# A fitted model's guesses for possibly hypothetical materials (not calculations)

## Na2O2 in C2/m, (31-1) surface, from the bulk band edges
ML-DFT-HSE06 results
E_vac − E_VBM: 4.31 eV

## Rb2TeS4 in P21/c, (10-1) surface, from the bulk band edges
ML-DFT-HSE06 results
E_vac − E_VBM: 5.00 eV

## orthorhombic MgSAsP (011) surface in I212121, from the bulk band edges
ML-DFT-HSE06 results
E_vac − E_VBM: 5.35 eV

## FrAgS in Cmcm, (130) surface, from the bulk band edges
ML-DFT-HSE06 results
E_vac − E_VBM: 4.56 eV

## Sr2Si3O8 in P21, (001) surface, from the bulk band edges
ML-DFT-HSE06 results
E_vac − E_VBM: 6.94 eV

## trigonal HfSi2N4 (0001) surface in P-3m1, from the bulk band edges
ML-DFT-r2SCAN results
E_vac − E_VBM: 6.39 eV

## rhombohedral Bi3AsO6 (10-11) surface in R-3, from the bulk band edges
ML-r²SCAN+U results
E_vac − E_VBM: 5.22 eV

## Ag2MgGeSe2S2 in Fmm2, (010) surface, from the bulk band edges
ML-DFT-HSE06 results
E_vac − E_VBM: 6.29 eV

## tetragonal Ra3BaS4O16 (102) surface in I-42m, from the bulk band edges
ML-DFT-r2SCAN results
E_vac − E_VBM: 6.67 eV

## monoclinic NaSrBO3 (sodium strontium orthoborate) in P21/c, (100) face, from the bulk band edges
ML-DFT-r2SCAN results
E_vac − E_VBM: 5.48 eV

## orthorhombic CrPr2N4 (101) surface in Pnma, from the bulk band edges
ML-DFT-r2SCAN results
remark: 4f levels left out
E_vac − E_VBM: 3.94 eV

## monoclinic Sc2SrF8 (001) surface in C2/m, from the bulk band edges
ML-DFT-HSE06 results
E_vac − E_VBM: 10.19 eV

## orthorhombic Rb3BrPb4 (100) surface in Pmmn, from the bulk band edges
ML-DFT-HSE06 results
E_vac − E_VBM: 3.29 eV

## monoclinic BiTaO4 (bismuth tantalate) in P2/c, (010) face, from the bulk band edges
ML-DFT-r2SCAN results
E_vac − E_VBM: 5.70 eV

## triclinic CrKF6 (010) surface in P-1, from the bulk band edges
ML-DFT-HSE06 results
E_vac − E_VBM: 9.79 eV

## orthorhombic TlBrO3 (100) surface in Pnma, from the bulk band edges
ML-DFT-r2SCAN results
E_vac − E_VBM: 6.42 eV